Surrogate-model predictions

crystal	theory	remark	result
TiAl (101) in contact with GaN (10$\bar{1}$0) (wurtzite type)	ML-predicted r2SCAN+rVV10	this method failed its lab check	work of interfacial separation per unit area 2.9 J m⁻²
TaNi$_{2}$ (001) (I4/mmm)/Au (100) (Fm$\bar{3}$m)	ML-predicted r2SCAN+rVV10	-	interface separation energy 3.31 J m⁻²
NaLuS$_{2}$ (10$\bar{1}$4) (R$\bar{3}$m)/SiSe$_{2}$ (010) (Ibam)	ML-predicted r2SCAN+rVV10	-	interface separation energy 0.24 J m⁻²
Ru (0001) (P6$_{3}$/mmc)/Bi$_{2}$Te$_{2}$S (0001) (R$\bar{3}$m)	ML-predicted r2SCAN+rVV10	this method failed a lab check: work of separation	interface separation energy 1.65 J m⁻²
Ca (001) in contact with VC (001) (rock salt type)	ML-predicted r2SCAN+rVV10	this method has passed no lab check, and failed one on pairs that react	work of interfacial separation per unit area 1.83 J m⁻²
Pbcn Mo2C(010) on P63/mmc Nb4AlC3(0001)	ML-predicted r2SCAN+rVV10	-	interface separation energy 4.82 J m⁻²
AgGaS$_{2}$ (110) (I$\bar{4}$2d)/InOF (100) (Fddd)	ML-predicted r2SCAN+rVV10	-	interface separation energy 1.55 J m⁻²
P4/mmm MnIr(112) on Pm-3m VRh3(110)	ML-predicted r2SCAN+rVV10	-	interface separation energy 5.74 J m⁻²
P63/mmc Ti3Al(20-21) on P63/mmc Ta3AlC2(0001)	ML-predicted r2SCAN+rVV10	-	interface separation energy 4.96 J m⁻²
Fm-3m ZrC(100) on Pm-3m YbHg(100)	ML-predicted r2SCAN+rVV10	-	interface separation energy 2.01 J m⁻²
Ti$_{4}$O$_{5}$ (001) (I4/m)/Li$_{2}$AgSb (100) (F$\bar{4}$3m)	ML-predicted r2SCAN+rVV10	this method failed a lab check: work of separation	interface separation energy 1.32 J m⁻²
Fm-3m ScSe(100) on C2/c Cu6Sn5(001)	ML-predicted r2SCAN+rVV10	-	interface separation energy 1.07 J m⁻²
P21/c MoO2(010) on P-3m1 MgI2(0001)	ML-predicted r2SCAN+rVV10	this method failed a lab check: work of separation	interface separation energy 0.23 J m⁻²
Hf (0001) in contact with NbN (001) (rock salt type)	ML-predicted r2SCAN+rVV10	this method has passed no lab check, and failed one on pairs that react	work of interfacial separation per unit area 3.14 J m⁻²
SrTiO$_{3}$ (100) (Pm$\bar{3}$m)/KH (100) (Fm$\bar{3}$m)	ML-predicted r2SCAN+rVV10	-	interface separation energy 1.8 J m⁻²
GeTe (111) (Fm$\bar{3}$m)/AlO$_{2}$H (100) (Pnma)	ML-predicted r2SCAN+rVV10	-	interface separation energy 0.31 J m⁻²
NbGa$_{3}$ (001) (I4/mmm)/Ni$_{2}$Si (001) (Pnma)	ML-predicted r2SCAN+rVV10	-	interface separation energy 3.29 J m⁻²
NiSi$_{2}$ (111) (Fm$\bar{3}$m)/Sc$_{2}$Se$_{3}$ (001) (Fddd)	ML-predicted r2SCAN+rVV10	this method failed a lab check: work of separation	interface separation energy 0.7 J m⁻²
KDyS$_{2}$ (10$\bar{1}$4) (R$\bar{3}$m)/ZnSnSb$_{2}$ (110) (I$\bar{4}$2d)	ML-predicted r2SCAN+rVV10	-	interface separation energy 0.5 J m⁻²
Co$_{2}$Si (100) (Pnma)/K$_{3}$OI (110) (Pm$\bar{3}$m)	ML-predicted r2SCAN+rVV10	this method failed a lab check: work of separation	interface separation energy 0.81 J m⁻²
Pm-3m Cu3Au(111) on R-3m PtTe(0001)	ML-predicted r2SCAN+rVV10	-	interface separation energy 1.33 J m⁻²
YSi$_{2}$ (11$\bar{2}$0) (P6/mmm)/Ag (110) (Fm$\bar{3}$m)	ML-predicted r2SCAN+rVV10	-	interface separation energy 1.64 J m⁻²
HfMo$_{2}$ (111) (Fd$\bar{3}$m)/K$_{2}$Pt (111) (Fm$\bar{3}$m)	ML-predicted r2SCAN+rVV10	this method failed a lab check: work of separation	interface separation energy 2.17 J m⁻²
V (110) in contact with Re-terminated ReB$_{2}$ (0001) (rhenium diboride type)	ML-predicted r2SCAN+rVV10	this method has passed no lab check, and failed one on pairs that react	work of interfacial separation per unit area 6.05 J m⁻²